* LaBe3N3 [P6_3/mmc]: ML-r²SCAN shifted to the HSE06 gap predicted optical absorption onset relative to Eg 0.881 eV
* Rb2NaAmI6 [Fm-3m]: ML-r²SCAN+rVV10 shifted to the HSE06 gap predicted optical absorption onset relative to Eg 0.088 eV
* Al8Si4Te3SeS16 [Pm]: ML-r²SCAN shifted to the HSE06 gap predicted optical absorption onset relative to Eg 0.629 eV
* BaY5Lu3O13 [P1]: ML-r²SCAN shifted to the HSE06 gap predicted optical absorption onset relative to Eg 0.184 eV
* Rb3CsTl2H6 [P-3m1]: ML-r²SCAN shifted to the HSE06 gap predicted optical absorption onset relative to Eg 0.275 eV
* MgBa2Se3 [Cc]: ML-r²SCAN shifted to the HSE06 gap predicted optical absorption onset relative to Eg 0.284 eV
* NaScGe2O6 [C2/c]: ML-r²SCAN shifted to the HSE06 gap predicted optical absorption onset relative to Eg 0.213 eV
* Mn5H7N3O4 [P-1]: ML-r²SCAN+rVV10 shifted to the HSE06 gap predicted optical absorption onset relative to Eg 0.142 eV
* NaOCN [R3m]: ML-r²SCAN shifted to the HSE06 gap predicted optical absorption onset relative to Eg 0.819 eV
* Tl8In12Br3ClF48 [P321]: ML-r²SCAN shifted to the HSE06 gap predicted optical absorption onset relative to Eg 0.143 eV
* Ga2(SO4)(OH)2 [R3c]: ML-r²SCAN+U shifted to the HSE06 gap predicted optical absorption onset relative to Eg 0.558 eV
* ordered In0.5Ga0.5S [C2/c]: ML-r²SCAN+rVV10 shifted to the HSE06 gap predicted optical absorption onset relative to Eg 0.428 eV
* Sr8Te4Se3S2 [Pm]: ML-r²SCAN+rVV10 shifted to the HSE06 gap predicted optical absorption onset relative to Eg 0.675 eV
* Ca2SnBr6 [C2/m]: ML-r²SCAN+rVV10 shifted to the HSE06 gap predicted optical absorption onset relative to Eg 0.152 eV
* C10H10N4O2S2 [P-1]: ML-r²SCAN+rVV10 shifted to the HSE06 gap predicted optical absorption onset relative to Eg 0.072 eV
* CsNbOCl4 [C2]: ML-r²SCAN+rVV10 shifted to the HSE06 gap predicted optical absorption onset relative to Eg 0.131 eV
* In2HgSeS5 [Cmce]: ML-r²SCAN+rVV10 shifted to the HSE06 gap predicted optical absorption onset relative to Eg 0.414 eV
* K8Ta6O19 [I4/m]: ML-r²SCAN shifted to the HSE06 gap predicted optical absorption onset relative to Eg 0.572 eV
* Dy(HCO2)3 [R3m]: ML-r²SCAN shifted to the HSE06 gap (remark: 4f levels left out) predicted optical absorption onset relative to Eg 0.254 eV
* Sm2RuO5 [I4/m]: ML-r²SCAN shifted to the HSE06 gap (remark: 4f levels left out) predicted optical absorption onset relative to Eg 0.113 eV
* Mg4SnAs4 [Cmcm]: ML-r²SCAN+rVV10 shifted to the HSE06 gap predicted optical absorption onset relative to Eg 0.333 eV
* CaSrHf2O6 [I-42m]: ML-r²SCAN shifted to the HSE06 gap predicted optical absorption onset relative to Eg 0.269 eV
* Rb4BaV6O18 [R3c]: ML-r²SCAN shifted to the HSE06 gap predicted optical absorption onset relative to Eg 0.010 eV
* C10H10Ga [P2_1/c]: ML-r²SCAN+rVV10 shifted to the HSE06 gap predicted optical absorption onset relative to Eg 0.077 eV
* CaBi2(SeO3)4 [P1]: ML-r²SCAN+U shifted to the HSE06 gap predicted optical absorption onset relative to Eg 0.120 eV
* GeH2At2 [C2/m]: ML-r²SCAN+rVV10 shifted to the HSE06 gap predicted optical absorption onset relative to Eg 0.394 eV
* (CH4)2TeBr6 [Fm-3m]: ML-r²SCAN+rVV10 shifted to the HSE06 gap predicted optical absorption onset relative to Eg 0.169 eV
* K2Mg3S4 [Ibam]: ML-r²SCAN+rVV10 shifted to the HSE06 gap predicted optical absorption onset relative to Eg 0.162 eV
* C12H16N4NiO4S [C2/c]: ML-r²SCAN+rVV10 shifted to the HSE06 gap predicted optical absorption onset relative to Eg 0.134 eV
* NaLi2Np3C3O15 [P6_3/m]: ML-r²SCAN shifted to the HSE06 gap with spin–orbit coupling predicted optical absorption onset relative to Eg 0.059 eV
* AgP3Se9 [Cc]: ML-r²SCAN shifted to the HSE06 gap predicted optical absorption onset relative to Eg 0.096 eV
* CsZnAlF6 [Imma]: ML-r²SCAN shifted to the HSE06 gap predicted optical absorption onset relative to Eg 1.414 eV